Estimates, from a fitted model

# ML-estimated formation energy [eV/atom]; ML-estimated Debye temperature Θ_D [K]
YF2 -3.7, 386
Au2Ni 0.03, 221
AgCaCl3 -1.9, 202
C5N7 0.56, 280
CrS2 -0.76, 382
Ga2Ca3N4 -0.9, 519
Ti2ON2 -2.1, 628
SnSeO3 -1.3, 264